Estimated by a model fitted to DFT

Task: estimate the estimated r²SCAN+rVV10 result for the hexagonal Ti2GaC(0001)/orthorhombic GdAlO3(110) interface (remark: this method failed a lab check: work of separation).
Answer: work of separation 2.81 J/m²

Q: What does estimated r²SCAN+rVV10 give for Pm-3m PbTiO3(100) on P63/mmc Al5C3N(0001)?
A: The work of separation is 1.87 J/m².

Task: estimate the estimated r²SCAN+rVV10 result for the orthorhombic V6Si5(010)/hexagonal MgTe(10-10) interface (remark: this method failed a lab check: work of separation).
Answer: work of separation 1.3 J/m²

Task: estimate the estimated r²SCAN+rVV10 result for the rhombohedral PdCoO2(01-12)/cubic RbAu(110) interface (remark: this method failed a lab check: work of separation).
Answer: work of separation 0.99 J/m²

Task: estimate the estimated r²SCAN+rVV10 result for Fm-3m Ag(111) on Fm-3m Tl2PtCl6(111) (remark: this method failed a lab check: work of separation).
Answer: work of separation 0.86 J/m²

Q: What does estimated r²SCAN+rVV10 give for the hexagonal WC(11-20)/hexagonal Hf(10-11) interface?
A: The work of separation is 5 J/m².

Task: estimate the estimated r²SCAN+rVV10 result for Zn(0001) on ZrN(110) (rock salt structure) (remark: this method has passed no lab check, and failed one on pairs that react).
Answer: work of separation 2.23 J/m²

Q: What does estimated r²SCAN+rVV10 give for the monoclinic HfZrO4(001) [ferroelectric hafnia (100)]/rhombohedral BaSnF6(10-10) interface?
A: The work of separation is 1.3 J/m².

Task: estimate the estimated r²SCAN+rVV10 result for the hexagonal TaB2(10-11)/C15 MgCu2(111) interface.
Answer: work of separation 3.05 J/m²

Q: What does estimated r²SCAN+rVV10 give for R-3m Sr2NBr(10-14) on P2/c YTaO4(010)?
A: The work of separation is 0.65 J/m².

Task: estimate the estimated r²SCAN+rVV10 result for the rhombohedral KHoS2(0001)/cubic Cs2TeBr6(111) interface.
Answer: work of separation 0.37 J/m²

Q: What does estimated r²SCAN+rVV10 give for the cubic CoAl(100)/orthorhombic PtGe(101) interface?
A: The work of separation is 4.25 J/m².

Task: estimate the estimated r²SCAN+rVV10 result for CuAu(101) on SrMoO4(112) (scheelite structure) (remark: this method failed a lab check: a work of adhesion's change between two substrates).
Answer: work of separation 0.68 J/m²

Task: estimate the estimated r²SCAN+rVV10 result for the cubic HfRu(100)/tetragonal CdZnTe2(100) [zincblende (110)] interface (remark: this method failed a lab check: work of separation).
Answer: work of separation 2.18 J/m²

Q: What does estimated r²SCAN+rVV10 give for the fcc Th(111)/orthorhombic ZrPtGe(001) interface?
A: The work of separation is 3.22 J/m².

Task: estimate the estimated r²SCAN+rVV10 result for the C15 ScNi2(111)/trigonal Tm2O2S(0001) interface (remark: this method failed a lab check: work of separation).
Answer: work of separation 2.32 J/m²

Q: What does estimated r²SCAN+rVV10 give for I41/amd BaCu2O2(001) on P4/nmm BaHfN2(001)?
A: The work of separation is 1.88 J/m².

Task: estimate the estimated r²SCAN+rVV10 result for Fm-3m NaF(100) on F-43m DyNiSb(100).
Answer: work of separation 0.64 J/m²

Q: What does estimated r²SCAN+rVV10 give for the tetragonal Y2BiO2(101)/fluorite CaF2(111) interface (remark: this method failed a lab check: work of separation)?
A: The work of separation is 0.87 J/m².

Task: estimate the estimated r²SCAN+rVV10 result for the hexagonal BaAg5(10-10)/trigonal SrZn2P2(0001) interface (remark: this method failed a lab check: work of separation).
Answer: work of separation 1.09 J/m²

Q: What does estimated r²SCAN+rVV10 give for Zr(0001) on top of WO3(−101) (remark: this method failed a lab check: a work of adhesion's change between two substrates)?
A: The work of separation is 2.59 J/m².

Q: What does estimated r²SCAN+rVV10 give for the hexagonal Pd2Si(10-10)/tetragonal Hf2Si(101) interface?
A: The work of separation is 3.88 J/m².

Task: estimate the estimated r²SCAN+rVV10 result for I4/mmm Pa(110) on R-3m Ba3As2O8(01-12) (remark: this method failed a lab check: work of separation).
Answer: work of separation 1.4 J/m²

Q: What does estimated r²SCAN+rVV10 give for I-42d AgAlS2(110) on P-3m1 ZrSe2(0001)?
A: The work of separation is 0.22 J/m².

Task: estimate the estimated r²SCAN+rVV10 result for I4/mmm TaNi2(001) on Fm-3m Rb2Se(110) (remark: this method failed a lab check: work of separation).
Answer: work of separation 1.04 J/m²

Q: What does estimated r²SCAN+rVV10 give for the hexagonal BN(0001)/orthorhombic Sb2S3(100) interface?
A: The work of separation is 0.21 J/m².

Q: What does estimated r²SCAN+rVV10 give for the cubic RbCl(100)/tetragonal CaMoO4(001) interface?
A: The work of separation is 0.31 J/m².

Task: estimate the estimated r²SCAN+rVV10 result for the delafossite PtCoO2(11-20)/cubic Pd3Sn(100) interface.
Answer: work of separation 2.42 J/m²

Q: What does estimated r²SCAN+rVV10 give for the L12 ScRh3(100)/cubic ZrRh3(100) interface?
A: The work of separation is 5.63 J/m².

Task: estimate the estimated r²SCAN+rVV10 result for Pm-3m Na3OCl(110) on I-42d CuInTe2(103).
Answer: work of separation 0.71 J/m²

Q: What does estimated r²SCAN+rVV10 give for the rhombohedral BaGeF6(01-12)/rhombohedral GeTe(11-20) interface?
A: The work of separation is 0.26 J/m².

Q: What does estimated r²SCAN+rVV10 give for the orthorhombic Sr2PdO3(001)/trigonal CaMg2Sb2(0001) interface?
A: The work of separation is 1.25 J/m².